Properties predicted by machine learning for known or invented materials.

| compound | space group | functional | predicted band gap E<sub>g</sub> [eV] |
|---|---|---|---|
| Rh-Cu-Zn compound Rh<sub>6</sub>CuZn<sub>5</sub> | Immm | ML-r²SCAN+D4 | 0.00 |
| Hg<sub>8</sub>Cd<sub>3</sub>WTe<sub>12</sub> (mercury cadmium tungsten telluride) | P1 | ML-r²SCAN+rVV10 | 0.00 |
| SiV<sub>4</sub>S<sub>8</sub> | P6<sub>3</sub>/mmc | ML-r2SCAN meta-GGA | 0.00 |
| Mg-Ir-Al compound MgIrAl | Pnma | ML-r2SCAN meta-GGA | 0.00 |
| Mg2Au5Ge | Cmmm | ML-r2SCAN meta-GGA | 0.00 |
| Y2AlZn6Ag3 | P4/mmm | ML-r2SCAN meta-GGA | 0.00 |
| C14H14CuN4O8 | P-1 | ML-r2SCAN meta-GGA | 1.75 |
| Mg-Ti-In compound Mg<sub>2</sub>Ti<sub>5</sub>In | P4/mmm | ML-r2SCAN meta-GGA | 0.00 |
| Sc2Ti3Si4 | Pnma | ML-r2SCAN meta-GGA | 0.00 |
| Pb-Zn compound Pb<sub>7</sub>Zn | Fm-3m | ML-r2SCAN meta-GGA | 0.00 |
| Ta-V-Fe-Co compound Ta<sub>3</sub>V<sub>3</sub>FeCo | C2/m | ML-r2SCAN meta-GGA | 0.00 |
| Pb2RuTiO6 | Amm2 | ML-r2SCAN meta-GGA | 0.23 |
| Y<sub>21</sub>Mn<sub>3</sub>Os<sub>8</sub>O<sub>8</sub> (yttrium manganese osmium oxide) | I422 | ML-r2SCAN meta-GGA | 0.00 |
| Sc<sub>3</sub>HN<sub>2</sub>S<sub>2</sub> | P3m1 | ML-r²SCAN+rVV10 | 1.60 |
| Ni-Rh-Pt-Sn compound NiRhPtSn | F-43m | ML-r2SCAN meta-GGA | 0.00 |
| V-Co-Ir compound VCo<sub>4</sub>Ir | F-43m | ML-r2SCAN meta-GGA | 0.00 |